Surrogate-model predictions

| Compound | Method | Remark | Work of separation [J/m²] |
|---|---|---|---|
| Tl (0001)/Ti-terminated Ti₂GaC (0001) interface | ML-predicted r²SCAN+rVV10 | this method has passed no lab check, and failed one on pairs that react | 2.4 |
| Mn5Si3-type Ti₅Si₃ (101̄1)/tetragonal ScVO₄ (100) stack | ML-predicted r²SCAN+rVV10 | this method failed a lab check: work of separation | 2.53 |
| P-3m1 Ta2C(0001) on P63/mmc Co(10-11) | ML-predicted r²SCAN+rVV10 | - | 5.2 |
| orthorhombic Ba₂ZnSb₂ (110)/rhombohedral Ba₂NF (011̄2) stack | ML-predicted r²SCAN+rVV10 | - | 0.7 |